These calculated values have been blurred a little, so none is exact.

Property: energy of segregation from the bulk; system: the B-for-Si substitution at plane 3, site 1 (4-fold coordinated by Si) in a-Ti₀.₅₀Si₀.₅₀-on-Si contact sample 26; approximate r²SCAN (Ansatz, on VASP's structure) value: -0.92 eV.
We consider the In-for-Si substitution at plane 2, site 3 (4-fold coordinated by Si) in a-Ti₀.₅₀Si₀.₅₀-on-Si contact sample 21, for which the approximate r²SCAN (VASP, relaxed, spin orbit: False) energy of segregation from the bulk is about -0.85 eV.
Estimated energy of segregation from the bulk for Al substituting for Si in plane 5 (site 3, 4 Si neighbors) at the a-Ti₀.₅₀Si₀.₅₀/Si interface, wide sample 3 (approximate HSE06 (VASP, unrelaxed)): about -0.8 eV.
Approximate r²SCAN (VASP, relaxed) | Se substituting for Si in plane 1 of the amorphous Ti₀.₅₀(Si,Ge)0.50 contact interface with Si₀.₅Ge₀.₅ (site 5, 4 Ti and 2 Si neighbors, wide sample 4) | energy of segregation from the bulk | about -1.56 eV
The entry for As for Ge in plane 4 (site 3, with 1 Ge and 3 Si as neighbours) at a contact of amorphous Ti0.50(Si,Ge)0.50 on Si0.5Ge0.5, sample 6 records the approximate HSE06+SOC energy of segregation from the bulk as about -0.7 eV.
The approximate HSE06+SOC prediction for the energy of segregation from the bulk of substitutional Al_Si on the film side of the a-Ti₀.₅₀(Si,Ge)0.50/Si₀.₅Ge₀.₅ interface (wide sample 3, site 11, coordination: 7 Ti + 3 Si) is -1.07 eV.
Approximate HSE06 (VASP, unrelaxed, k points: 2) energy of segregation from the bulk for the P-on-Si substitution with 6 Ti and 3 Si neighbours in the film of the a-Ti₀.₅₀Si₀.₅₀-on-Si contact (site 9, sample 1): -0.86 eV.
Entry for the Ga-for-Si substitution at plane 2, site 2 (4-fold coordinated by Si) in a-Ti₀.₃₃Si₀.₆₇-on-Si contact sample 4: approximate r²SCAN (VASP, unrelaxed, k points: 2) energy of segregation from the bulk = about -0.30 eV.
The approximate r²SCAN (VASP, relaxed) energy of segregation from the bulk for the Al-for-Ge substitution on the amorphous side of the Ti₀.₃₃(Si,Ge)0.67/Si₀.₅Ge₀.₅ junction (sample 3, site 6, local environment: 3 Ti, 1 Ge, 2 Si) is -0.75 eV.
Going by approximate r²SCAN (VASP, relaxed), the energy of segregation from the bulk for Ga for Si in the film (site 10, with 5 Pt as neighbours) at a contact of amorphous Pt0.50Si0.50 on Si, sample 3 should be -1.16 eV.
[approximate HSE06+SOC] The energy of segregation from the bulk for the In-doped a-Ti₀.₆₂(Si,Ge)0.38/Si₀.₅Ge₀.₅ contact (sample 3, dopant on Ge site 3 in plane 1, next to 3 Ti, 1 Ge and 2 Si) is -0.7 eV.
Approximate HSE06+SOC predicts the energy of segregation from the bulk for S for Si in the film (site 8, with 4 Ti and 5 Si as neighbours) at a contact of amorphous Ti0.50Si0.50 on Si, wide sample 4 to be about -2.77 eV.
Q: What is the approximate HSE06+SOC energy of segregation from the bulk for the P-for-Si substitution at plane 3, site 2 (4-fold coordinated by Si) in a-Zr₀.₅₀Si₀.₅₀-on-Si contact sample 2? A: -0.8 eV.
Property: energy of segregation from the bulk; system: In_Si at the a-Ni₀.₅₀(Si,Ge)0.50/Si₀.₅Ge₀.₅ contact (sample 3, plane 1, site 3, neighbors: 3 Ni, 2 Ge, 1 Si); approximate r²SCAN (VASP, relaxed) value: -0.80 eV.
When the Se-for-Si substitution in layer 1 of a-Mo₀.₃₃Si₀.₆₇/Si interface sample 1 (site 1, NN: 1 Mo + 4 Si) is treated with approximate HSE06+SOC, the energy of segregation from the bulk is -1.51 eV.
In this work, the energy of segregation from the bulk for the Ga-on-Ge substitution with 8 Ti and 1 Ge neighbours in the film of the a-Ti₀.₅₀Ge₀.₅₀-on-Ge contact (site 11, sample 1) at the approximate r²SCAN (VASP, relaxed) level is about 0.27 eV.
Approximate r²SCAN (Ansatz, on VASP's structure) puts the energy of segregation from the bulk for B for Si in plane 3 (site 2, with 4 Si as neighbours) at a contact of amorphous Ti0.50Si0.50 on Si, sample 10 at about -0.31 eV.
If approximate HSE06+SOC is used for In_Si at the a-Ti₀.₆₂(Si,Ge)0.38/Si₀.₅Ge₀.₅ contact (sample 3, plane 1, site 1, neighbors: 3 Ti, 2 Ge, 1 Si), the resulting energy of segregation from the bulk is about -1.21 eV.
